# Properties predicted by machine learning

Formula; Symmetry; System; Theory; Remark; Result
Pt2B; Pnnm; (120) surface; ML-DFT-PBEsol; -; electron work function 5.49 eV
InxGa1−xAs (x = 0.875)–Cd0.6875Mg0.3125S0.875Se0.125 heterointerface on InP(001); -; -; ML-HSE06+SOC; this method failed a lab check; conduction band offset of Cd0.6875Mg0.3125S0.875Se0.125 with respect to In0.875Ga0.125As 0.54 eV
Mn4Fe6Si5; P21/m; (31-1) facet; ML-DFT (r2SCAN); -; electron work function 4.54 eV
largely disordered HfNi on amorphous ZrO2 with 7 O/nm² between them; -; -; ML-DFT (r2SCAN); a learned potential made the glass; unrelaxed W_sep 4.24 J m⁻²
Cs2Ca8Si3As2; P3; -; ML-DFT (r2SCAN); -; bulk modulus B 25.3 GPa
amorphous La-S-Te (34 at.% S and 23 at.% Te, balance La); -; -; ML-r2SCAN+rVV10; a learned potential made the glass; formation energy per atom -1.86 eV atom⁻¹
Nb(110)/SnO(001) interface; -; -; ML-r2SCAN+rVV10; this method failed a lab check; interfacial work of separation 1.54 J m⁻²
GaAs0.25Sb0.75/In0.6875Ga0.3125P on AlAs0.6875P0.3125(001); -; -; ML-HSE06+SOC; this method failed a lab check; conduction band offset of In0.6875Ga0.3125P with respect to GaAs0.25Sb0.75 -0.11 eV